Crystal; Method; Remark; Density [g/cm3]
glassy Ge28Sb15Te57; ML-r2SCAN+rVV10; a learned potential made the glass; 5.7
amorphous Zr77Ni23; ML-DFT (r2SCAN); a learned potential made the glass; 6.9
glassy (La2O3)0.667(ZnO)0.3(SrO)0.033; ML-r2SCAN+rVV10; a learned potential made the glass; 6.1
glassy 56.2B2O3·43.8SiO2; ML-r2SCAN+rVV10; a learned potential made the glass; 2.0
melt-quenched amorphous Co57Fe17Zr17Nb9; ML-DFT (r2SCAN); a learned potential made the glass; 8.2
glassy 60.1SiO2·21Ta2O5·18.9Al2O3; ML-r2SCAN+rVV10; a learned potential made the glass; 4.1
glassy 29.9Al2O3·31.2HfO2·22.1ZnO·16.9SnO2; ML-r2SCAN+rVV10; a learned potential made the glass; 5.9
amorphous Si55Al20Zr16Ti9 oxide; ML-r2SCAN+rVV10; a learned potential made the glass; 2.9
amorphous Nb35Hf26Si23Sr16 oxide; ML-r2SCAN+rVV10; a learned potential made the glass; 5.1
glassy 55Ga2O3·23.3WO3·21.7SiO2; ML-r2SCAN+rVV10; a learned potential made the glass; 4.9
glassy Ge50As13Sb37; ML-r2SCAN+rVV10; a learned potential made the glass; 5.6
glassy (SiO2)0.91(TeO2)0.09; ML-r2SCAN+rVV10; a learned potential made the glass; 2.5
glassy P9Te26Se65; ML-r2SCAN+rVV10; a learned potential made the glass; 4.6
glassy 51SnO2·26MgO·23SiO2; ML-r2SCAN+rVV10; a learned potential made the glass; 4.9
amorphous Zr40Ti31Si29 oxide; ML-r2SCAN+rVV10; a learned potential made the glass; 4.0
melt-quenched amorphous Zr66Ta25Fe9; ML-DFT (r2SCAN); a learned potential made the glass; 8.8